Estimates from a network trained on simulations for materials that may not exist (not calculations):

Calculations on a Mg (10-10) contact to single-layer SnS₂ with ML-r2SCAN+rVV10 with HSE06 band edges (remark: this method failed a lab check) yield a Schottky barrier to the conduction band of 0.41 eV.

Calculations on a VS₂ contact to single-layer MoSi₂N₄ with ML-r2SCAN+rVV10 with HSE06 band edges (remark: this method failed a lab check) yield a Schottky barrier to the conduction band of 1.86 eV.

Calculations on a Td-WTe₂ contact to single-layer PtTe₂ with ML-r2SCAN+rVV10 with HSE06 band edges (remark: this method failed a lab check) yield a Schottky barrier to the conduction band of 0.82 eV.

Calculations on monolayer PbI2 on Ru(0001) with ML-r2SCAN+rVV10 with HSE06 band edges (remark: this method failed a lab check) yield a Schottky barrier to the conduction band of 0.02 eV.